Surrogate-model predictions

crystal, functional, remark, work of separation [J/m²]
Fm-3m PbSe(111) on F-43m SiC(100), ML-predicted r2SCAN+rVV10, -, 1.65
C2/c MgGeO3(11-1) on I4/mmm Cs2HgO2(101), ML-predicted r2SCAN+rVV10, -, 1.13
cubic Mo3Ge(110) deposited on hexagonal Cr2AlC(0001), ML-predicted r2SCAN+rVV10, -, 5.09
fcc Ac(100) deposited on β-W(100), ML-predicted r2SCAN+rVV10, -, 3.17
hexagonal Nd(0001) deposited on WC-type MoP(10-11), ML-predicted r2SCAN+rVV10, -, 3.26
Pnma CoB(110) on P63/mmc Cd(10-11), ML-predicted r2SCAN+rVV10, -, 2.62
bcc Mo(100) deposited on tetragonal Ga2AsP(001) [zincblende (100)], ML-predicted r2SCAN+rVV10, this method failed a lab check: work of separation, 3.02
rhombohedral Bi(01-12) deposited on fcc Ni(111), ML-predicted r2SCAN+rVV10, -, 2.47
rhombohedral MoS2(0001) deposited on cubic GaSb(111)B, ML-predicted r2SCAN+rVV10, -, 0.23
Pm-3m HfIr3(110) on P-3m1 Sb2Te(0001), ML-predicted r2SCAN+rVV10, -, 3.14
Pnma Ir3Si4(100) on Cmce CoGe2(201), ML-predicted r2SCAN+rVV10, -, 2.7
orthorhombic Sr2Sn(001) deposited on perovskite NdScO3(100), ML-predicted r2SCAN+rVV10, -, 1.08